Task: estimate the ML-r2SCAN with HSE06 band edges result for a TiC contact to N-terminated diamond(001) (remark: this method failed a lab check).
Answer: n-type SBH 3.37 eV